Surrogate-model predictions

{"formula": "tetragonal SrTiO3", "sg": "I4/mcm, No. 140", "case": "niobium replacing titanium complexed with boron replacing strontium (Nb_Ti–B_Sr)", "xc": "estimated hybrid DFT (HSE06)", "association energy (E_F at midgap, positive = bound) [eV]": 0.07}
{"formula": "alpha-SnO", "sg": "P4/nmm", "case": "C on O's site next to Cu on Sn's site", "xc": "ML-hybrid DFT (HSE06)", "association energy (neutral defects, positive = bound) [eV]": 0.72}
{"formula": "monoclinic ZrO2", "sg": "P21/c", "case": "F on O's site next to Na on Zr's site", "xc": "ML-estimated hybrid DFT (HSE06)", "association energy ((F_O–Na_Zr)′′ from F_O^{•} + Na_Zr′′′, positive = bound) [eV]": 1.23}
{"formula": "ceria (CeO₂)", "sg": "Fm-3m", "case": "Ge incorporated on the Ce sublattice paired with W incorporated on the Ce sublattice", "xc": "ML-estimated hybrid DFT (HSE06)", "association energy (neutral defects, positive = bound) [eV]": 0.5}